Approximate values from a learned model for known or invented materials

ordered In1.5Al0.5F3 [Fmmm, #69] was studied in ML-hybrid DFT (HSE06), where its high-frequency dielectric constant equals 4.54.

YGaTe3 [Cmc21, #36] was studied in ML-DFT (r2SCAN), where its r2SCAN electronic dielectric constant equals 8.4.

CsErCl4 [P2/c, #13] was studied in ML-r2SCAN and r2SCAN+rVV10, where its high-frequency dielectric constant equals 2.72.

BaCoO2 [P21/m, #11] was studied in ML-r2SCAN+U and HSE06, where its high-frequency dielectric constant equals 4.08.

Within ML-DFT (r2SCAN), Sn2P2H7 [C2/c, #15] is found to have a r2SCAN electronic dielectric constant of 4.18.

Within ML-hybrid DFT (HSE06), SrBS3 [P1] is found to have a high-frequency dielectric constant of 4.23.

Ba3V2O8 [R-3m] was studied in ML-r2SCANh, where its high-frequency dielectric constant equals 3.54.

LiCuMg3S4 [R3m, #160] was studied in ML-hybrid DFT (HSE06), where its high-frequency dielectric constant equals 4.61.

RbNaMgCl4 [Pmc21, #26] was studied in ML-DFT (r2SCAN), where its high-frequency dielectric constant equals 2.57.

Within ML-DFT (r2SCAN), La2NiTiO6 [P21/c, #14] is found to have a high-frequency dielectric constant of 5.43.

CrSi31O64 [C2, #5] was studied in ML-DFT (r2SCAN), where its r2SCAN electronic dielectric constant equals 2.39.

Within ML-hybrid DFT (HSE06), CaMg12Zn23O36 [Cm, #8] is found to have a high-frequency dielectric constant of 3.41.

Cu2V2O7 [C2/m, #12] was studied in ML-hybrid DFT (HSE06), where its high-frequency dielectric constant equals 4.38.

Ga3BN4 [I-42m, #121] was studied in ML-DFT (r2SCAN), where its r2SCAN electronic dielectric constant equals 5.37.

Y4MnOTe6 [P63mc, #186] was studied in ML-r2SCAN and PBEsol+U, where its high-frequency dielectric constant equals 11.1.

K2U3O8(SeO3)2 [P-1, #2] was studied in ML-hybrid DFT (HSE06), where its high-frequency dielectric constant equals 3.14.

CaMgTi2O6 [P-1, #2] was studied in ML-DFT (r2SCAN), where its high-frequency dielectric constant equals 3.89.

Sr3Tb2Dy4Ga6O21 [Pca21, #29] was studied in ML-DFT (r2SCAN), where its high-frequency dielectric constant equals 3.92.

Within ML-DFT (r2SCAN), CaTi(GaO3)2 [Cm, #8] is found to have a high-frequency dielectric constant of 3.90.

BaWON2 [P1, #1] was studied in ML-hybrid DFT (HSE06), where its high-frequency dielectric constant equals 7.32.

Within ML-DFT (r2SCAN), Be3GaN3 [P63/m, #176] is found to have a r2SCAN electronic dielectric constant of 4.86.

SrAlOF3 [P21/c, #14] was studied in ML-hybrid DFT (HSE06), where its high-frequency dielectric constant equals 2.34.

Within ML-hybrid DFT (HSE06), FeSbO4 [Pbcn, #60] is found to have a high-frequency dielectric constant of 4.74.

Within ML-r2SCAN and HSE06, CuBa2(PO4)2 [P-1, #2] is found to have a high-frequency dielectric constant of 2.73.